Wherever a method is named below, the value is a machine-learned estimate of what it would give, not a calculation or measurement. Some random noise has been added.

The table lists the estimated HSE06 total neutral-cluster binding energy for a vacancy with two As and one Be on neighbouring lattice sites in silicon as 5.25 eV.
For the first-neighbour pair formed by a single H interstitial and the In-on-Ge substitution in germanium, the estimated HSE06 pair stabilization energy (energy saved by combining two neutral defects into a neutral complex) is 1.2 eV.
Checked the estimated HSE06 binding energy for a pair of adjacent defects in GaAs (F-43m) comprising interstitial Cu and an interstitial Hf atom (remark: all defects neutral) and got 0.8 eV.
In this work, the relaxed separation energy per unit area for a layer of Pd(001) on a substrate of B-ended Mo2B(001) (CuAl2 structure) with Cl at an areal density of 3.3 nm^-2 sandwiched between them (remark: not checked against measurements) at the estimated r2SCAN level is 1.72 J/m².
